Machine-learning estimates, not calculations

{"compound": "Ir (100) on a SrSb₂O₆ (101̄2) substrate", "method": "surrogate r²SCAN+rVV10", "remark": "this method failed a lab check: work of separation", "ideal work of separation (W_sep) [J/m^2]": 1.85}